## TiAl (101)/NbN (001) (rock salt type)
ML-r2SCAN+rVV10 results
remark: this method failed a lab check
separation work: 2.59 J m-2

## Zn-In-Sn compound ZnIn3Sn (space group P2_1/c)
ML-r2SCAN meta-GGA results
free-carrier plasma frequency: 5.77 eV

## BaGa(BO3)F2 (space group P6_3/m), O vacancy (V(O)), growth conditions most conducive to defect formation
ML-r2SCAN with HSE06 band edges results
remark: further charges may be stable
formation energy (EF = Eg/2): 1.91 eV

## crystalline Mo3Ta/a-Al2O3 gate stack
ML-r2SCAN meta-GGA results
remark: a learned potential made the glass
unrelaxed work of separation: 2.44 J m-2